{"compound": "KTaO3/Ba0.5Sr0.5Hf0.75Ti0.25O3 on SrTiO3(001)", "method": "an ML model of a dielectric-dependent hybrid + SOC", "remark": "this method failed a lab check", "electron barrier from the first layer into the second [eV]": 0.9}
{"compound": "CaZrO3/PbSnO3 interface, pseudomorphic on KTaO3(001)", "method": "an ML model of a dielectric-dependent hybrid + SOC", "remark": "this method failed a lab check", "electron barrier from the first layer into the second [eV]": -2.1}
{"compound": "Ba0.5Pb0.5Hf0.75Ti0.25O3/LaAl0.25Sc0.75O3 interface, pseudomorphic on SrSnO3(001)", "method": "an ML model of a dielectric-dependent hybrid + SOC", "remark": "this method failed a lab check", "electron barrier from the first layer into the second [eV]": 2.0}
{"compound": "K0.5Na0.5NbO3/BaTiO3 on Ba0.5Sr0.5TiO3(001)", "method": "an ML model of a dielectric-dependent hybrid + SOC", "remark": "this method failed a lab check", "electron barrier from the first layer into the second [eV]": 0.4}
{"compound": "PbHf0.75Ti0.25O3/Ba0.5Ca0.5HfO3 interface, pseudomorphic on SrTiO3(001)", "method": "an ML model of a dielectric-dependent hybrid + SOC", "remark": "this method failed a lab check", "electron barrier from the first layer into the second [eV]": 1.6}
{"compound": "LaScO3/Ca0.5Pb0.5Sn0.25Ti0.75O3 interface, pseudomorphic on PbTiO3(001)", "method": "an ML model of a dielectric-dependent hybrid + SOC", "remark": "this method failed a lab check", "electron barrier from the first layer into the second [eV]": -2.6}
{"compound": "β-(Al0.75Ga0.25)2O3/β-Ga2O3 interface, pseudomorphic on β-Ga2O3(001)", "method": "an ML model of a dielectric-dependent hybrid + SOC", "remark": "this method failed a lab check", "electron barrier from the first layer into the second [eV]": -1.3}
{"compound": "LaInO3/BaSn0.5Ge0.5O3 interface, pseudomorphic on BaSnO3(001)", "method": "an ML model of a dielectric-dependent hybrid + SOC", "remark": "this method failed a lab check", "electron barrier from the first layer into the second [eV]": -3.2}
{"compound": "K0.5Ag0.5NbO3/Ca0.5Pb0.5SnO3 interface, pseudomorphic on NaSbO3(001)", "method": "an ML model of a dielectric-dependent hybrid + SOC", "remark": "this method failed a lab check", "electron barrier from the first layer into the second [eV]": 1.4}
{"compound": "KNbO3/BiYO3 on PrYO3(001)", "method": "an ML model of a dielectric-dependent hybrid + SOC", "remark": "this method failed a lab check", "electron barrier from the first layer into the second [eV]": 1.6}
{"compound": "β-In0.25Ga1.75O3/β-Al0.25In0.25Ga1.5O3 on β-Al0.75Ga1.25O3(001)", "method": "an ML model of a dielectric-dependent hybrid + SOC", "remark": "this method failed a lab check", "electron barrier from the first layer into the second [eV]": 0.2}
{"compound": "AgTaO3/AgNbO3 interface, pseudomorphic on PrScO3(001)", "method": "an ML model of a dielectric-dependent hybrid + SOC", "remark": "this method failed a lab check", "electron barrier from the first layer into the second [eV]": -0.8}
{"compound": "β-Al0.25In0.25Ga1.5O3/β-(Al0.375Ga0.625)2O3 interface, pseudomorphic on β-Al0.75In0.25GaO3(−201)", "method": "an ML model of a dielectric-dependent hybrid + SOC", "remark": "this method failed a lab check", "electron barrier from the first layer into the second [eV]": 0.4}
{"compound": "BiGaO3/LaAlO3 interface, pseudomorphic on SrHfO3(001)", "method": "an ML model of a dielectric-dependent hybrid + SOC", "remark": "this method failed a lab check", "electron barrier from the first layer into the second [eV]": 1.4}
{"compound": "K0.5Ag0.5SbO3/SrHf0.5Ge0.5O3 interface, pseudomorphic on SrTiO3(001)", "method": "an ML model of a dielectric-dependent hybrid + SOC", "remark": "this method failed a lab check", "electron barrier from the first layer into the second [eV]": 3.9}
{"compound": "β-Al1.25In0.25Ga0.5O3/β-Al0.75In0.5Ga0.75O3 interface, pseudomorphic on β-Al0.5In0.5GaO3(−201)", "method": "an ML model of a dielectric-dependent hybrid + SOC", "remark": "this method failed a lab check", "electron barrier from the first layer into the second [eV]": -0.4}
{"compound": "β-Al1.25In0.5Ga0.25O3/β-Al1.5In0.5O3 on β-AlIn0.25Ga0.75O3(−201)", "method": "an ML model of a dielectric-dependent hybrid + SOC", "remark": "this method failed a lab check", "electron barrier from the first layer into the second [eV]": 0.4}
{"compound": "SrTiO3/AgTa0.5Nb0.5O3 interface, pseudomorphic on SrTiO3(001)", "method": "an ML model of a dielectric-dependent hybrid + SOC", "remark": "this method failed a lab check", "electron barrier from the first layer into the second [eV]": -0.3}
{"compound": "β-(Al0.375Ga0.625)2O3/β-(In0.125Ga0.875)2O3 interface, pseudomorphic on β-AlGaO3(−201)", "method": "an ML model of a dielectric-dependent hybrid + SOC", "remark": "this method failed a lab check", "electron barrier from the first layer into the second [eV]": -0.7}
{"compound": "Sr0.5Pb0.5SnO3/CaZr0.25Ti0.75O3 on La0.5Bi0.5Sc0.5Lu0.5O3(001)", "method": "an ML model of a dielectric-dependent hybrid + SOC", "remark": "this method failed a lab check", "electron barrier from the first layer into the second [eV]": 0.0}
{"compound": "β-Al0.25In0.25Ga1.5O3/β-(Al0.25Ga0.75)2O3 interface, pseudomorphic on β-Al1.25In0.5Ga0.25O3(010)", "method": "an ML model of a dielectric-dependent hybrid + SOC", "remark": "this method failed a lab check", "electron barrier from the first layer into the second [eV]": 0.5}
{"compound": "β-(Al0.625Ga0.375)2O3/β-Ga2O3 interface, pseudomorphic on β-Al0.75Ga1.25O3(−201)", "method": "an ML model of a dielectric-dependent hybrid + SOC", "remark": "this method failed a lab check", "electron barrier from the first layer into the second [eV]": -1.1}
{"compound": "PbSnO3/Sr0.5Ca0.5ZrO3 interface, pseudomorphic on KSbO3(001)", "method": "an ML model of a dielectric-dependent hybrid + SOC", "remark": "this method failed a lab check", "electron barrier from the first layer into the second [eV]": 1.9}
{"compound": "β-Al0.5In0.5GaO3/β-Ga2O3 interface, pseudomorphic on β-AlGaO3(001)", "method": "an ML model of a dielectric-dependent hybrid + SOC", "remark": "this method failed a lab check", "electron barrier from the first layer into the second [eV]": 0.1}
{"compound": "NaTaO3/LaAl0.5Y0.5O3 interface, pseudomorphic on BaTiO3(001)", "method": "an ML model of a dielectric-dependent hybrid + SOC", "remark": "this method failed a lab check", "electron barrier from the first layer into the second [eV]": 2.6}
{"compound": "PbTiO3/BaSnO3 interface, pseudomorphic on Ba0.5Pb0.5SnO3(001)", "method": "an ML model of a dielectric-dependent hybrid + SOC", "remark": "this method failed a lab check", "electron barrier from the first layer into the second [eV]": -0.6}
{"compound": "β-Al1.25In0.25Ga0.5O3/β-(Al0.375Ga0.625)2O3 interface, pseudomorphic on β-Al0.5In0.25Ga1.25O3(010)", "method": "an ML model of a dielectric-dependent hybrid + SOC", "remark": "this method failed a lab check", "electron barrier from the first layer into the second [eV]": 0.0}
{"compound": "PbHfO3/Ba0.5Pb0.5TiO3 interface, pseudomorphic on KTaO3(001)", "method": "an ML model of a dielectric-dependent hybrid + SOC", "remark": "this method failed a lab check", "electron barrier from the first layer into the second [eV]": -0.4}
{"compound": "CaSnO3/SrHf0.25Sn0.75O3 interface, pseudomorphic on La0.5Y0.5ScO3(001)", "method": "an ML model of a dielectric-dependent hybrid + SOC", "remark": "this method failed a lab check", "electron barrier from the first layer into the second [eV]": 0.8}
{"compound": "β-Al0.25In0.25Ga1.5O3/β-AlIn0.25Ga0.75O3 interface, pseudomorphic on β-Al0.75In0.25GaO3(−201)", "method": "an ML model of a dielectric-dependent hybrid + SOC", "remark": "this method failed a lab check", "electron barrier from the first layer into the second [eV]": 0.5}
{"compound": "BaSn0.5Ti0.5O3/Ba0.5Sr0.5Zr0.75Sn0.25O3 interface, pseudomorphic on KNbO3(001)", "method": "an ML model of a dielectric-dependent hybrid + SOC", "remark": "this method failed a lab check", "electron barrier from the first layer into the second [eV]": 0.9}
{"compound": "BiScO3/KSbO3 interface, pseudomorphic on KTaO3(001)", "method": "an ML model of a dielectric-dependent hybrid + SOC", "remark": "this method failed a lab check", "electron barrier from the first layer into the second [eV]": -3.1}